Estimates, from a fitted model

For each compound: ML-estimated heat of formation [eV/atom]; ML-estimated highest phonon frequency [cm⁻¹]; ML-estimated thermal conductivity [W m⁻¹ K⁻¹]; ML-estimated volume per atom [Å³]
sulfur monoxide | -0.9 950 4.33 19.5
As₄Ca₉Na₃Sb₃ | -1.1 230 1.75 28
HfK₂O₃ | -2.8 680 2.41 17.6
C₃Ca₂K₆S₁₁ | -1.1 1100 1.22 25
cubic CaPb (space group Fm3̄m) | -0.62 150 30.8 30
Cl₃NO₃Sc₄ | -3.1 780 3.76 16.4
CuH₃O₅P | -1.5 3500 2.91 9.6
MnTeO4 | -1.5 790 6.2 12.2
Au₃O | 0.09 440 3.05 17.2
LiO₁₀V₂W₂ | -2.4 960 2.81 11.1
Au₂₀K₃ | -0.12 160 71 19.9
Fe2O5 | -1.1 810 7.2 10.8
Ga₆Ge₂Pt₂Ti₂Y₃ | -0.8 270 13.1 18.2
ytterbium digermanide | -0.61 220 14.2 21
Cl₆Li₂W | -1.5 390 1.86 22
vanadium pentachloride | -1.1 520 1.28 26
SnSiO4 | -2.5 1000 19.6 11.6
silane | 0.03 2500 6.9 13.8
phosphorus trifluoride | -2.4 910 1.72 17.5
Al₃As₃O₁₈W₂ | -2.2 1100 3.86 13.7
Hg₈Ho₂Li₉ | -0.43 300 28.5 19.2
Br₄Cs₂Mg | -2.0 250 0.51 38
SrLu2O4 | -3.7 630 2.58 14.0
K₂P₂S₄ | -0.79 550 1.75 27
Bi₃Ca | -0.47 130 15.0 30
CuGa₃ | -0.09 240 54 16.6
Pr2S0.92Se0.08O2 | -3.6 430 5.1 18.7
In₂La | -0.58 160 8.8 28
Co₂SiZn | -0.36 360 71 11.3
Ag₁.₉₉Se₀.₇Te₀.₃ | -0.12 190 0.265 21
CdCsF₆NbO | -3.0 850 0.78 16.6
Ga₂O₇Si₂ | -2.7 1200 7.9 10.9